Estimates only: a machine-learned model predicted what each named method would give, and no value below is a calculation or measurement. Some random noise has been added.

Modelling the F_i defect at the junction of amorphous Zr0.9Y0.1O1.95 and Si(001) (remark: an idealized interface; a learned potential made the glass) with ML-r2SCAN, one finds that the best-site segregation energy is about -3.1 eV.
In the ML-r2SCAN description of interstitial C at the plane of contact between Tl and Ge(110) (remark: an idealized interface), the segregation energy (energy change on moving the dopant from inside the semiconductor to its most stable interface site) is -1.0 eV.
With the ML-r2SCAN functional, the interface segregation energy (referenced to the dopant inside the semiconductor, negative if the best interface site attracts it) for an interface between Yb and Si(110) containing Al at an interstitial site (remark: an idealized interface) works out to -3.4 eV.
For a substitutional B atom at the interface between V3Pd (relaxed from COD 1523039) and Si(111) (remark: an idealized interface), the bulk-to-interface transfer energy (dopant energy at the best interface site minus that in the semiconductor) expected from ML-r2SCAN is -0.5 eV.
The value we adopt for the ML-r2SCAN segregation energy (minimum dopant energy over interface sites minus its energy within the semiconductor) of one Cl atom in an interstitial position at the interface that Ge(001) forms with ErGa3 (remark: an idealized interface) is about -4.6 eV.
With the ML-r2SCAN functional, the segregation energy (negative when the best interface site is more stable than a site inside the semiconductor) for interstitial Fe at the buried interface of NbGe2-covered SiGe(110) (remark: an idealized interface) works out to about -2.5 eV.
Q: What is the ML-r2SCAN segregation energy (final minus initial energy as the dopant leaves the semiconductor interior for the best interface site) for Ti2AlN on Si(110) with interstitial H at the interface (remark: an idealized interface)? A: -1.8 eV.
Modelling one Ta atom in an interstitial position at the interface that SiGe(110) forms with PtSi (remark: an idealized interface) with ML-r2SCAN, one finds that the segregation energy (negative when the best interface site is more stable than a site inside the semiconductor) is -1.9 eV.
What does ML-r2SCAN give for the dopant segregation energy (best interface site relative to the semiconductor interior, negative if the interface is preferred) of substitutional C on the Ge site at an interface site in the Ag/Ge(001) stack (remark: an idealized interface)? 0.5 eV.
When the Cu interstitial at the junction of BaGe6 (relaxed from COD 4341768) and Si(110) (remark: an idealized interface) is treated with ML-r2SCAN, the segregation energy (dopant energy at the best interface site minus that inside the semiconductor) is -1.3 eV.
